Rough figures, taken from calculations and perturbed at random.

The approximate HSE06 result for the Eb for neutral defects (positive means attraction) of Re on W's site next to a vacancy of Se in 2H-WSe2 (P63/mmc) (remark: the donor level of Re_W is probably too deep) is about 0.20 eV.
The table lists the approximate r2SCAN segregation energy from bulk AlN for Te replacing N at the interface between AlN and the GaN(0001) substrate (2.85×10¹⁴ cm⁻²) as -1.3 eV.
Evaluating the metastable (0/-) charge transition level below the CBM for the Al_Hf-Cu_i associate in monoclinic HfO2 with approximate HSE06 gives -0.4 eV.
In the approximate HSE06 description of Va_Cd-mediated Zn_Cd diffusion in zinc-blende CdTe (F-43m, #216, -2 charge state), the maximum E_saddle among steps that move the dopant is about 1.1 eV.
Using approximate r2SCAN, we find that the Em (3D) for Au migration by the interstitial mechanism in Cu2O (Pn-3m, cuprite, charge +1) (remark: The lowest form's or the saddle's largest moves, in the smaller cell and then in HSE06, add up to over 0.8 Å, so HSE06's value is less sure) is 0.51 eV.
Next is the C_O-Nb_Hf associate in monoclinic HfO2, where approximate r2SCAN puts the metastable (0/-) charge transition level above the VBM at about 1.71 eV.
The short answer is that the approximate HSE06 + spin-orbit coupling VBO (In0.8125Al0.1875As − InAs0.1875P0.8125) for the In0.8125Al0.1875As–InAs0.1875P0.8125 heterointerface on InP(001) is 0.19 eV.
